Surrogate-model predictions

Formula; Space group; Case; Method; Remark; Result
3C-gallium monophosphide; -; (In_Ga–H_i) defect complex; ML-estimated hybrid DFT (HSE06); -; binding energy (positive if they attract) (between neutral defects) 0.02 eV
α-aluminum(III) oxide; -; (C_Al–Sn_Al) defect complex; ML-hybrid DFT (HSE06); shallow levels aren't counted; transition level above valence band (-3/-4) 6.58 eV
monoclinic zirconium(IV) oxide; -; (Ca_Zr–Cu_i) defect complex; ML-predicted hybrid DFT (HSE06); -; binding energy (positive if they attract) (between neutral defects) 5.79 eV
alpha-quartz silicon(IV) oxide; P3221; (Ga_Si–Sn_Si) defect complex; ML-predicted hybrid DFT (HSE06); -; binding energy (positive if they attract) (Ga_Si(-1) + Sn_Si(0) → Ga_Si–Sn_Si(-1)) -0.05 eV
HfO2; Pca21; In on Hf's site next to interstitial vanadium (V, which isn't a vacancy); estimated hybrid DFT (HSE06); shallow levels aren't counted; transition level below conduction band (-1/-2) 1.03 eV
wurtzite zinc monoxide; P63mc; (Be_Zn–Sn_Zn) defect complex; ML-hybrid DFT (HSE06); -; binding energy (positive if they attract) (Be_Zn(0) + Sn_Zn(+2) → Be_Zn–Sn_Zn(+2)) 0.18 eV
beta-Si3N4; P63/m; In on Si's site next to a vacancy of Si; ML-hybrid DFT (HSE06); -; binding energy (positive if they attract) (In_Si(-1) + v_Si(-1) → In_Si–v_Si(-2)) 0.22 eV
4H-SiC; P63mc; K on C's site next to interstitial F; ML-hybrid DFT (HSE06); -; binding energy (positive if they attract) (K_C(-2) + F_i(-1) → K_C–F_i(-3)) 0.52 eV
ordered Hf0.5Zr0.5O2; Pc; (Ta_Hf–Fe_i) defect complex, ordered arrangement of the alloy atoms; ML-predicted hybrid DFT (HSE06); shallow levels aren't counted; transition level below conduction band (+3/+2) 3.14 eV
germanium-I; -; (Mg_Ge–P_Ge) defect complex; ML-predicted hybrid DFT (HSE06); -; binding energy (positive if they attract) (Mg_Ge(-2) + P_Ge(+1) → Mg_Ge–P_Ge(-1)) 1.09 eV
rock-salt magnesium monoxide; Fm-3m; migration of the La_Mg–V_Mg pair, charge state -1; ML-estimated DFT (r2SCAN); -; migration barrier 2.92 eV
rhombohedral LaAlO3; R-3c; In on Al's site next to Mo on La's site; ML-estimated hybrid DFT (HSE06); -; binding energy (positive if they attract) (In_Al(0) + Mo_La(-2) → In_Al–Mo_La(-2)) 0.25 eV